Rough figures, taken from calculations and perturbed at random

crystal, space group, system, functional, remark, result
rutile SnO₂, -, "Bᵢ diffusion, triply positive", approximate HSE, -, energy barrier for migration along [0 0 1] 1.21 eV
TiO2, I41/amd, "Ga migration by the vacancy mechanism, anatase, on Ti's site, paired with a vacancy of Ti, charge -5", approximate r²SCAN, "The guest and the vacancy have formal charges of one sign, so they may repel, and be kept together only by the definition", energy barrier for migration along [0 1 0] 2.13 eV